1. Fm-3m SrS(100) on R-3m Ba2NF(10-14): ML-r2SCAN+rVV10 with HSE06 band edges VBO (SrS relative to Ba2NF) -1.4 eV
2. Pm-3m BaZrO3(110) covered by I-42d ZnSnP2(110): ML-r2SCAN+rVV10 with HSE06 band edges VBO (ZnSnP2 relative to BaZrO3) 3.1 eV
3. P42/mnm SnO2(101) covered by P-3m1 La2O3(0001): ML-r2SCAN+rVV10 with HSE06 band edges VBO (La2O3 relative to SnO2) 0.6 eV
4. I-42m Ag2BaGeS4(001) covered by Pm-3m RbCaF3(110): ML-r2SCAN+rVV10 with HSE06 band edges VBO (RbCaF3 relative to Ag2BaGeS4) -4.9 eV
5. Fm-3m GeTe(100) on P212121 As2O5(100): ML-r2SCAN+rVV10 with HSE06 band edges VBO (GeTe relative to As2O5) 3.8 eV
6. Fd-3m Si(111) covered by Pnma SrHfO3(010): ML-r2SCAN+rVV10 with HSE06 band edges VBO (SrHfO3 relative to Si) -3.5 eV
7. Pnma Ba3GeO(010) covered by F-43m BN(100): ML-r2SCAN+rVV10 with HSE06 band edges VBO (BN relative to Ba3GeO) -2.9 eV
8. P-4m2 AlInP2(100) [zincblende (110)] covered by R-3m NaRhO2(0001): ML-r2SCAN+rVV10 with HSE06 band edges VBO (NaRhO2 relative to AlInP2) 0.5 eV
9. I-42d ZnSnP2(110) on Ibam Ba2ZnAs2(010), fit 2: ML-r2SCAN+rVV10 with HSE06 band edges VBO (ZnSnP2 relative to Ba2ZnAs2) -0.4 eV
10. Fd-3m MgIn2S4(100) covered by P63/mmc SrAgP(10-10): ML-r2SCAN+rVV10 with HSE06 band edges VBO (SrAgP relative to MgIn2S4) 2.5 eV
11. Pa-3 PtP2(110) covered by Fm-3m PbSe(110), lattice match 2: ML-r2SCAN+rVV10 with HSE06 band edges VBO (PbSe relative to PtP2) 0.3 eV
12. P-3m1 SrMg2Sb2(0001) covered by P4/mmm K2PdCl4(201): ML-r2SCAN+rVV10 with HSE06 band edges VBO (K2PdCl4 relative to SrMg2Sb2) -2.7 eV
13. P3121 Te(10-10) covered by C2/m As2Te3(100): ML-r2SCAN+rVV10 with HSE06 band edges VBO (As2Te3 relative to Te) -0.3 eV
14. F-43m GaAs(110) on Fd-3m Si(111), fit 3: ML-r2SCAN+rVV10 with HSE06 band edges VBO (GaAs relative to Si) -0.2 eV
15. Pnma BaI2(001) covered by Pnnm FeP2(010): ML-r2SCAN+rVV10 with HSE06 band edges VBO (FeP2 relative to BaI2) 0.6 eV
16. P3221 SiO2(10-11) covered by I-43d Bi4Si3O12(100), lattice match 2: ML-r2SCAN+rVV10 with HSE06 band edges VBO (Bi4Si3O12 relative to SiO2) 1.8 eV
17. F-43m SiGe(110) covered by Pmn21 Cu3AsS4(010): ML-r2SCAN+rVV10 with HSE06 band edges VBO (Cu3AsS4 relative to SiGe) -0.2 eV
18. F-43m GaAs(110) covered by Fm-3m NaBr(100), lattice match 2: ML-r2SCAN+rVV10 with HSE06 band edges VBO (NaBr relative to GaAs) -2.3 eV
19. P-43m Cu3VSe4(110) covered by Pnnm FeSe2(101): ML-r2SCAN+rVV10 with HSE06 band edges VBO (FeSe2 relative to Cu3VSe4) -0.2 eV
20. R3c BaB2O4(11-20) on P4mm BaTiO3(100): ML-r2SCAN+rVV10 with HSE06 band edges VBO (BaB2O4 relative to BaTiO3) -0.7 eV
21. F-43m GaP(110) on Fm-3m CsF(100): ML-r2SCAN+rVV10 with HSE06 band edges VBO (GaP relative to CsF) 1.8 eV
22. Fm-3m SnTe(100) covered by P4/nmm LaCuOSe(102): ML-r2SCAN+rVV10 with HSE06 band edges VBO (LaCuOSe relative to SnTe) -0.8 eV
23. Pca21 HfO2(100) covered by Fm-3m Li2O(111): ML-r2SCAN+rVV10 with HSE06 band edges VBO (Li2O relative to HfO2) 1.4 eV
24. R-3m LiRhO2(10-14) covered by P-3m1 BaMg2Sb2(0001): ML-r2SCAN+rVV10 with HSE06 band edges VBO (BaMg2Sb2 relative to LiRhO2) 1.2 eV
25. P63mc ZnO(11-20) covered by P21/m Bi2In4S9(001): ML-r2SCAN+rVV10 with HSE06 band edges VBO (Bi2In4S9 relative to ZnO) 0.8 eV
26. P312 SrGeTeO6(0001) covered by P42/mnm SnO2(101): ML-r2SCAN+rVV10 with HSE06 band edges VBO (SnO2 relative to SrGeTeO6) -1.8 eV
27. P3121 Te(10-10) on F-43m GaAs(100): ML-r2SCAN+rVV10 with HSE06 band edges VBO (Te relative to GaAs) 0.3 eV
28. P4/nmm PrOCl(001) covered by I4/mmm Ca4Bi2O(001): ML-r2SCAN+rVV10 with HSE06 band edges (remark: 4f levels left out) VBO (Ca4Bi2O relative to PrOCl) 4.6 eV
29. P-42m AgIn5Se8(001) covered by R-3m Sb2Te3(0001): ML-r2SCAN+rVV10 with HSE06 band edges VBO (Sb2Te3 relative to AgIn5Se8) 1.0 eV
30. P63/mmc BaNiO3(10-10) covered by P63/mmc Sc2O2S(0001): ML-r2SCAN+rVV10 with HSE06 band edges VBO (Sc2O2S relative to BaNiO3) 1.2 eV
31. Immm Li2PdO2(001) covered by Fm-3m KCl(100): ML-r2SCAN+rVV10 with HSE06 band edges VBO (KCl relative to Li2PdO2) -2.7 eV
32. Pnma GdGaO3(001) covered by Fm-3m SrO(100), lattice match 2: ML-r2SCAN+rVV10 with HSE06 band edges (remark: 4f levels left out) VBO (SrO relative to GdGaO3) 0.9 eV